PbSe (100) [Fm-3m] on top of MoB (001) [I4_1/amd] | ML-r2SCAN+rVV10 (remark: this method failed a lab check) | work of separation: 1.3 J/m²
CdSe (110) [F-43m] on top of BaCu2Se2 (100) [Pnma] | ML-r2SCAN+rVV10 (remark: this method failed a lab check) | work of separation: 0.8 J/m²
AlP (100) [F-43m] on top of CaSnO3 (0001) [R-3] | ML-r2SCAN+rVV10 (remark: this method failed a lab check) | work of separation: 1.4 J/m²
Ta3Al2C (100) [P4_132] on top of Cu (110) [Fm-3m] | ML-r2SCAN+rVV10 (remark: this method failed a lab check) | work of separation: 3.9 J/m²
Pbam Y4C5(100) on P213 RhSi(110), fit 3 | ML-r2SCAN+rVV10 (remark: this method failed a lab check) | work of separation: 2.3 J/m²
Cr (111) [Im-3m] on top of YScO3 (110) [Pnma] | ML-r2SCAN+rVV10 (remark: this method failed a lab check) | work of separation: 2.1 J/m²
TlInSe2 (211) [I4/mcm] on top of K2PtS2 (001) [Immm] | ML-r2SCAN+rVV10 (remark: this method failed a lab check) | work of separation: 0.5 J/m²
I4/mmm In(110) on Ibam SiS2(010) | ML-r2SCAN+rVV10 (remark: this method failed a lab check) | work of separation: 0.2 J/m²
P63/mmc Mg(0001) on I4/mcm Zr2Si(211), fit 4 | ML-r2SCAN+rVV10 (remark: this method failed a lab check) | work of separation: 2.0 J/m²
P-3m1 Sc2C(0001) on P-3m1 SrMg2As2(0001) | ML-r2SCAN+rVV10 (remark: this method failed a lab check) | work of separation: 1.4 J/m²
Cu2CdSnTe4 (001) [I-42m] on top of LiRhO2 (10-14) [R-3m] | ML-r2SCAN+rVV10 (remark: this method failed a lab check) | work of separation: 0.9 J/m²
Ta2C (0001) [P-3m1] on top of Li2O (111) [Fm-3m], lattice match 2 | ML-r2SCAN+rVV10 (remark: this method failed a lab check) | work of separation: 0.7 J/m²